Learned estimates of DFT results for known or invented materials

We ran ML-r2SCAN on amorphous W–Ni–Ta (66 at.% W, 20 at.% Ni and 14 at.% Ta) (remark: a learned potential made the glass; the modulus is about 15% above a fully relaxed glass's) and found that its Young's modulus is 200 GPa.